To the reader: each result here is what a machine-learned model estimates the named functional would give, not a calculation or measurement. Some random noise has been added.

Within estimated HSE06 hybrid DFT, the binding energy (neutral pair from neutral constituents, energy released on pairing) for Te on O's site next to interstitial vanadium in wurtzite BeO (P63mc) comes to about -0.17 eV.
When an interstitial Mo atom in the interfacial region of ScPt$_{3}$/Ge(100) (remark: an idealized interface) is treated with estimated r2SCAN meta-GGA, the segregation energy (final minus initial energy as the dopant leaves the semiconductor interior for the best interface site) is -1.10 eV.
Here the sequential binding energy (energy with which the preformed neutral cluster holds one further neutral interstitial) for diamond cubic silicon containing one Au atom in an interstitial position attached to a single C2V defect is given by estimated HSE06 hybrid DFT as 4.5 eV.
Using estimated HSE06 hybrid DFT, we find that the pairing energy (neutral pair from neutral constituents, positive means attraction) for the aluminum–platinum complex (Al_Zn–Pt_Zn) in cubic zinc(II) sulfide is 1.1 eV.
If you need the work of separation for Ag(111) deposited over an amount of O equivalent to 0.44 ML on Zr-terminated ZrB$_{2}$(0001) (aluminium diboride type) (remark: this method has passed no lab check, and failed one on pairs that react), estimated r2SCAN+rVV10 gives 1.7 J/m^2.
In the case of the defect in silicon-I made by adding a single Pd interstitial to the dopant-decorated vacancy C4V, the interstitial detachment energy (cost of moving the added interstitial far from the cluster, all species neutral) from estimated HSE06 hybrid DFT is 1.8 eV.
We report the estimated HSE06 hybrid DFT E_bind (isolated defects minus complex) for neutral defects for the tungsten interstitial adjacent to a calcium-on-germanium substitution in zinc-blende Si0.5Ge0.5 (F-43m, an ordered alloy) as about 2.11 eV.
If you need the relaxed film-substrate work of separation for the Mo(110)-on-Ga$_{2}$O$_{3}$(100) (β-gallia structure) interface carrying 1.3e15 F atoms per square centimetre (remark: not checked against measurements), estimated r2SCAN meta-GGA gives 0.37 J/m^2.
The estimated HSE06 hybrid DFT data give the interstitial binding energy (relative to the existing neutral cluster and a distant neutral interstitial, positive if bound) for a complex of one vacancy and two Al on adjoining lattice sites in Si after capturing interstitial W as 2.8 eV.
Density functional theory with estimated HSE06 hybrid DFT puts the pairing energy for neutral defects (positive = bound) for interstitial H next to interstitial Mo in CaF2 (Fm-3m) at 1.3 eV.
If estimated r2SCAN+rVV10 is used for Sb(0001) on TaN-terminated TaN(11$\bar{2}$1) (ε-TaN structure) with 5.7e14 F atoms per square centimetre trapped beneath the film (remark: this method has passed no lab check, and failed one on pairs that react), the resulting relaxed adhesion energy (work per area to split the interface, minimized over which surface keeps the impurity) is about 0.3 J/m^2.
Evaluating the Eb (isolated defects minus complex) for neutral defects for a complex of a vanadium interstitial defect and a P dopant on an O site in sinoite (Si₂N₂O) with estimated HSE06 hybrid DFT gives 4.8 eV.
As for Sn(100) on Ti-terminated Ti$_{5}$Si$_{3}$(0001) (Mn5Si3 type) with F at 0.56 monolayer coverage where the two meet (remark: not checked against measurements), the relaxed film-substrate work of separation with estimated r2SCAN meta-GGA comes out at about 0.60 J/m^2.
Result for a substitutional N atom placed at the W-on-Si(100) interface (remark: an idealized interface), estimated r2SCAN meta-GGA level, segregation energy (energy change on moving the dopant from inside the semiconductor to its most stable interface site): about -1.5 eV.
The estimated HSE06 hybrid DFT E_b (> 0 is attractive) for neutral pair from neutral constituents for the S–O complex (S_O–O_i) in tetragonal GeO2 is about 0.2 eV.
Estimated HSE06 hybrid DFT | the (As_Ga–Al_i) defect complex in GaN | binding energy (positive if they attract) (between neutral defects) | 0.71 eV
Method: estimated r2SCAN meta-GGA; property: bulk-to-interface segregation energy; structure: an extra Ta atom between lattice sites sitting between the CuTe film and the Si(110) surface (remark: an idealized interface); value: about -2.5 eV.
Based on estimated HSE06 hybrid DFT, the pair binding energy (neutral pair from neutral constituents, positive if bound) for a nearest-neighbor Au_{i}–Ti_{i} pair in rock-salt magnesium oxide is estimated at about 5.85 eV.
